README: all listed values are machine-learned estimates of what the stated method would give and should not be cited as calculations or measurements. Some random noise has been added.

For the pair binding energy (energy of the isolated neutral defects minus that of the neutral pair) of a pair of adjacent defects in silicon comprising interstitial Sc and one Fe atom in an interstitial position, ML-estimated HSE06 yields about 1.5 eV.
The predicted energy of segregation (dopant at the optimal interface site minus dopant in the semiconductor) for an interstitial Cl atom at the interface between Cr and SiGe(001) (remark: an idealized interface), using ML-estimated r2SCAN, is -1.8 eV.
In the case of GeO2 (P42/mnm) containing interstitial Mn and the As_O substitutional defect as nearest neighbours, the pairing energy (isolated neutral defects minus neutral pair, positive if bound) from ML-estimated HSE06 is 2.4 eV.
With exchange and correlation described by ML-estimated r2SCAN, the segregation energy (best interface site versus semiconductor bulk, negative values favour pile-up) for an extra O atom between lattice sites at the boundary between Ge(001) and a film of Li (bcc) (remark: an idealized interface) is -3.2 eV.
Using ML-estimated HSE06, we find that the defect-pair binding energy (all species neutral, positive for attraction) for a defect pair in zinc-blende GaSb with the Cr_i defect next to an interstitial C atom is 3.22 eV.
In ML-estimated r2SCAN, the interface segregation energy (lowest-energy interface site minus semiconductor bulk site) associated with an extra N atom between lattice sites in the interfacial region of Bi (arsenic type)/Si(001) (remark: an idealized interface) is -1.4 eV.
Here the interstitial trapping energy for the B_i defect attached to the vacancy-centred Se4V cluster in silicon (remark: all defects neutral) is given by ML-estimated HSE06 as about 2.3 eV.
With the ML-estimated r2SCAN+rVV10 functional, the relaxed work of separation (cost per unit area of detaching the film, with the impurity on the more favourable face) for Pt(001) on Pd-ended PdCoO2(0001) (delafossite structure) with 13.4 atoms of B per square nanometre between them (remark: this method has passed no lab check, and failed one on pairs that react) works out to 4.4 J/m2.
Within the ML-estimated HSE06 approximation, the capture energy (drop in energy on adding one neutral interstitial to the neutral cluster) for C at an interstitial site bound to a vacancy with three Te on neighbouring lattice sites in Ge takes the value 1.1 eV.
The predicted cluster binding energy (isolated neutral vacancy and dopants minus the neutral cluster) for a dopant-vacancy complex of composition Si3NV in Ge (Fd-3m), using ML-estimated HSE06, is 1.7 eV.
For reference, the ML-estimated HSE06 pair dissociation energy (energy needed to split the neutral pair into isolated neutral defects) for the Pt-on-Zn substitution and La substituting for Zn on neighbouring sites in ZnSe is about 1.4 eV.
Next is a film of Cu3Au(111) on Al-ended 211 MAX-type Ti2AlN(0001) with 5.0 O atoms per square nanometre at the interface (remark: this method has passed no lab check, and failed one on pairs that react), where ML-estimated r2SCAN+rVV10 puts the work of separation (relaxed separated slabs minus the joined interface, per unit area, with the impurity on its preferred side) at 2.4 J/m².
